Rough figures, taken from calculations and perturbed at random.

We consider monolayer WSSe (S side down) on IrTe2, for which the approximate r²SCAN+rVV10 energy per unit area to separate the interface into unrelaxed slabs is 0.8 J/m2.
Turning to the Fe_Ga-Ga_i associate in GaN (gallium nitride) (remark: Fe_Ga–Ga_i(+3) has rearranged away from the named sites; Fe_Ga–Ga_i(+2) has rearranged away from the named sites), the approximate HSE06 (3+/2+) triple donor level below the conduction band amounts to about 2.70 eV.
What does approximate HSE06 give for the metastable (1-/2-) double acceptor level below the conduction band of the F_O-O_N associate in sinoite (disilicon dinitride oxide)? about 1.87 eV.
If approximate HSE06 is used for the La_Hf-Mg_Hf associate in monoclinic hafnium oxide (remark: the host may rearrange around La_Hf–Mg_Hf(+2); the host may rearrange around La_Hf(+1); the host may rearrange around Mg_Hf(+1)), the resulting binding energy of the complex for (La_Hf–Mg_Hf) (q = +2) formed from La_Hf (q = +1) + Mg_Hf (q = +1) (isolated defects minus complex) is about 0.5 eV.
Density functional theory with approximate r²SCAN+rVV10 with HSE06 band edges puts the CBM of the film relative to the substrate for SrHfO3(010) with a ZnGa2O4(100) overlayer at -2.1 eV.
Applied to Ar_i migration in α-quartz germanium dioxide (q = 0), approximate r²SCAN gives the [0 0 1] migration barrier as 0.41 eV.
For W-doped Rh at 600 K, the minimum segregation energy at the approximate r²SCAN level of theory is about 0.0 eV.
The W_sep for F-43m ZnSe(110) on P63/m Si3N4(10-10), according to approximate r²SCAN+rVV10, is 1.17 J/m2.
In the approximate HSE06 description of the arsenic–vacancy pair moving on the silicon sublattice in Si (silicon) (q = -1, unpaired electrons: 2) (remark: If the spin changes on the way, to 0 unpaired electrons, the barrier in r2SCAN could be as low as 1.15 eV; If the spin changes on the way, to 0 unpaired electrons, the barrier in HSE06 could be as low as 1.19 eV), the highest transition-state energy among solute hops is about 1.1 eV.
We consider I-42m Cu2WS4(001) on Pnma BaCO3(101), for which the approximate r²SCAN+rVV10 with HSE06 band edges CBM of the film relative to the substrate is about -3.89 eV.
In this work, the CBM of the second layer relative to the first layer for a β-In0.25Al0.75GaO3/β-AlGaO3 heterostructure (substrate: β-Ga2O3(010)) at the approximate dielectric-dependent hybrid + spin-orbit coupling level is about 0.63 eV.
Approximate r²SCAN+rVV10 with HSE06 band edges φBn for Cu6Sn5(100) deposited on RuIn3(101) (remark: this method failed a lab check: a barrier's change between two metals on one substrate): 0.29 eV.
Approximate r²SCAN+rVV10 puts the W_sep for Pbcn W2C(010) on I4/mmm Mn3Ga(112) at 3.96 J/m2.
In this work, the [1 1 0] migration barrier for the nickel–vacancy pair moving on the titanium sublattice in C54 titanium disilicide at the approximate r²SCAN level is 3.82 eV.
For the E(Si site, 3rd atomic layer of Si) − E(main interface site) of Tl in place of Ge or Si at the interface of Ge on Si(001) (1.69×10¹⁴ per cm²), approximate r²SCAN yields about 0.37 eV.
We report the approximate PBE0 binding energy of the complex for (Al_Zn–Si_Zn) (q = +3) formed from Al_Zn (q = +1) + Si_Zn (q = +2) (isolated defects minus complex) for the Al_Zn-Si_Zn associate in ZnO (zinc oxide) as about -1.10 eV.
Note on a Zn0.5Mg0.5S0.5Te0.5/Zn0.0625Mg0.9375S0.1875Se0.8125 heterostructure (substrate: InP(001)): CBM of the second layer relative to the first layer with approximate HSE06 + spin-orbit coupling is about -0.1 eV.
Here the solute segregation energy ΔE_seg referenced to a bulk-like site in Ge for Se in place of Ge or Si at the interface of Si0.5Ge0.5 on Ge(001) (1.55×10¹⁴ per cm²) (remark: the alloy is an ordered stand-in) is given by approximate r²SCAN as about -0.19 eV.
